These calculated values have been blurred a little, so none is exact.

The approximate r2SCAN+rVV10 with HSE06 band edges value of the Schottky barrier height for holes for P6222 NbGe2(10-10) on P-4m2 AlInP2(100) [zincblende (110)] (remark: this method failed a lab check: a barrier's change between two metals on one substrate) is about 0.72 eV.
Evaluating the valence-edge offset (barrier for holes from the semiconductor into the insulator) for the SmYO₃–GaN interface (remark: a learned potential made the glass; 4f levels left out) with approximate r2SCAN with hybrid band edges gives 0.96 eV.
Checked the approximate r2SCAN with HSE06 band edges Schottky barrier height for holes for a film of Ba₃Sr on ZrO₂ (remark: a learned potential made the glass; doubtful) and got 3.5 eV.
System: the Gd₃Si₅/Si(001) contact, with Sb segregation (remark: this method failed its lab check; 4f levels left out); functional: approximate r2SCAN with HSE06 band edges; Schottky barrier height for holes: about 0.26 eV.
For the Rh(100) [Fm3̄m]/SrZrO₃(010) [Pnma] interface (remark: this method failed a lab check: a barrier's change between two metals on one substrate), approximate r2SCAN+rVV10 with HSE06 band edges gives the Schottky barrier height for holes as about 3.2 eV.
In this work, the Schottky barrier height for holes for the IrO₂/GaAs(110) contact (remark: this method failed a lab check: a barrier's change between two contacts on one III–V crystal; this method failed a lab check: a barrier's change between two nitrides or other such compounds on Si or Ge) at the approximate r2SCAN with HSE06 band edges level is 0.9 eV.
When the Co(101̄0) [P6₃/mmc]/BiS₂(101̄) [C2/m] interface (remark: this method failed a lab check: a barrier's change between two metals on one substrate) is treated with approximate r2SCAN+rVV10 with HSE06 band edges, the Schottky barrier height for holes is about 0.69 eV.
Applied to the Dy/AlGaN₂(0001̄) contact (remark: this method failed its lab check; 4f levels left out), approximate r2SCAN with HSE06 band edges gives the Schottky barrier height for holes as 2.7 eV.
For the valence-edge offset (barrier for holes from the semiconductor into the insulator) of the Zn₀.₆Ho₀.₄O₁.₂–GaN interface (remark: a learned potential made the glass; 4f levels left out), approximate r2SCAN with hybrid band edges yields about 0.61 eV.
Within the approximate r2SCAN with HSE06 band edges approximation, the Schottky barrier height for holes for the C₄₉-TiSi₂/Si(110) contact, with In segregation (remark: this method failed its lab check) takes the value 0.56 eV.
The approximate r2SCAN with HSE06 band edges functional places the Schottky barrier height for holes for a film of Ti₃Tl on ZrO₂ (remark: a learned potential made the glass; doubtful) at 3.9 eV.
Within approximate r2SCAN with HSE06 band edges, the Schottky barrier height for holes for a film of crystalline WC on HfO₂ (remark: a learned potential made the glass; doubtful) comes to 3.9 eV.
Question: For NiSi on Si(110), with segregated Cl (remark: this method failed its lab check), what is the Schottky barrier height for holes in approximate r2SCAN with HSE06 band edges? Answer: about 0.80 eV.
The predicted Schottky barrier height for holes for the MnAl(001) [P4/mmm]/Cu₂HgGeS₄(001) [I4̄2m] interface (remark: this method failed a lab check: a barrier's change between two metals on one substrate), using approximate r2SCAN+rVV10 with HSE06 band edges, is 0.54 eV.
Approximate r2SCAN with HSE06 band edges puts the Schottky barrier height for holes for a film of HfSn on SiO₂ (remark: a learned potential made the glass; doubtful) at 4.9 eV.
